Estimates, from a fitted model

# ML-estimated bandgap [electronvolts]; ML-estimated compression modulus [GPa]
Fe0.96Sb0.04Te2 = 0.34, 84
LiAuC<sub>1.92</sub>N<sub>0.08</sub> = 2.5, 41.3
Tl<sub>2</sub>PdSe<sub>2</sub> = 0.42, 35.8
GdNb<sub>0.8</sub>N<sub>0.2</sub>O<sub>4</sub> = 4.2, 152
SmCd<sub>2</sub>GaO<sub>5</sub> = 3.1, 132
RbCd0.9Pb0.1B3O6 = 3.7, 39.0
Cu<sub>3</sub>Fe(SeO<sub>3</sub>)<sub>2</sub>O<sub>2</sub>Cl = 2.0, 56
La<sub>2</sub>Ga<sub>0.264</sub>Al<sub>0.066</sub>SbS<sub>5</sub> = 1.9, 52
Cs<sub>19</sub>Hf<sub>4</sub>Cd<sub>7</sub>H<sub>19</sub>Se<sub>19</sub>N<sub>4</sub> = 2.4, 18.9
RuS1.9404O0.0196 = 1.4, 193
CeTl<sub>2</sub>Cr<sub>4</sub>Te<sub>17</sub> = 0.06, 33.8
Al<sub>0.91</sub>B<sub>0.09</sub>N = 5.9, 216
Ba<sub>2</sub>MgAs<sub>2</sub> = 1.2, 37.1
Sb0.05Se0.95 [R-3] = 1.6, 16.4
EuZnSnS<sub>4</sub> = 2.2, 40.7
Zr<sub>0.7</sub>Hf<sub>0.3</sub>O<sub>2</sub> [Fm-3m] = 4.9, 196
Rb<sub>2</sub>AgLuCl<sub>6</sub> = 5.1, 26.1
Cs<sub>0.96</sub>Rb<sub>0.04</sub>Sn<sub>2</sub>Br<sub>5</sub> = 3.3, 13.5
Cs<sub>2</sub>MnAu<sub>2</sub>Se<sub>4</sub> = 1.7, 16.6
Li<sub>5</sub>Ca<sub>9</sub>N<sub>7</sub>O<sub>21</sub>F<sub>2</sub> = 3.7, 49.5
TiSO = 1.2, 90
La<sub>2</sub>InF<sub>9</sub> = 7.4, 79
NaZnSmSe<sub>3</sub> = 2.4, 35.3
Ba<sub>3</sub>Se<sub>4</sub> = 1.8, 35.7
Hg3Ba2S2 = 1.8, 33.2
Rb<sub>1.4</sub>Na<sub>0.6</sub>PdC<sub>2</sub> = 2.6, 33.3
H0.91La0.09N = 4.3, 19.6
ZnS<sub>2</sub>O<sub>7</sub> = 6.9, 39.1
RuS<sub>1.9</sub>Se<sub>0.1</sub> = 1.3, 186
Li<sub>1.8</sub>Rb<sub>0.2</sub>CdGeS<sub>4</sub> = 3.1, 44.5
Ba<sub>9</sub>Ho<sub>2</sub>Ge<sub>3</sub>I<sub>12</sub> = 0.9, 22.5
AgGa<sub>0.9</sub>In<sub>0.1</sub>Se<sub>2</sub> = 1.7, 51